Estimated by a model fitted to DFT

{"formula": "Ni3Sn4(001) covered by ZrAl3(001)", "xc": "surrogate r2SCAN+rVV10", "W_sep [J m⁻²]": 2.75}
{"formula": "CoF2(100) covered by VRh3(110)", "xc": "surrogate r2SCAN+rVV10", "remark": "this method failed a lab check: work of separation", "W_sep [J m⁻²]": 1.73}
{"formula": "SrHfO3(001) covered by Co3O4(110)", "xc": "surrogate r2SCAN+rVV10", "W_sep [J m⁻²]": 2.69}
{"formula": "I-43d Y2C3(110) on Pm-3m CsPbBr3(100)", "xc": "surrogate r2SCAN+rVV10", "remark": "this method failed a lab check: work of separation", "W_sep [J m⁻²]": 1.32}
{"formula": "Cu(100) covered by Ni2In3(10-10)", "xc": "surrogate r2SCAN+rVV10", "W_sep [J m⁻²]": 2.61}
{"formula": "KAs(010) covered by TaNi2(001)", "xc": "surrogate r2SCAN+rVV10", "remark": "this method failed a lab check: work of separation", "W_sep [J m⁻²]": 1.38}
{"formula": "TiO(201) covered by Ni3P(100)", "xc": "surrogate r2SCAN+rVV10", "W_sep [J m⁻²]": 3.49}
{"formula": "tetragonal HfO2(100) covered by ZrSi2(001)", "xc": "surrogate r2SCAN+rVV10", "remark": "this method failed a lab check: work of separation", "W_sep [J m⁻²]": 1.31}
{"formula": "Si2N2O(110) covered by Cd(0001)", "xc": "surrogate r2SCAN+rVV10", "remark": "this method failed a lab check: work of separation", "W_sep [J m⁻²]": 0.95}
{"formula": "P63/mmc Mo2GaC(10-12) on Fm-3m Al(100)", "xc": "surrogate r2SCAN+rVV10", "W_sep [J m⁻²]": 2.69}
{"formula": "La2O2Te(101) covered by ZrN(100)", "xc": "surrogate r2SCAN+rVV10", "remark": "this method failed a lab check: work of separation", "W_sep [J m⁻²]": 0.82}
{"formula": "BaSnO3(100) covered by RbHoS2(0001)", "xc": "surrogate r2SCAN+rVV10", "W_sep [J m⁻²]": 0.52}